| crystal | symmetry | theory | bulk modulus [GPa] |
|---|---|---|---|
| Ca₈Bi₅I (calcium bismuth iodide) | I-4 | ML-r2SCAN+rVV10 | 34.4 |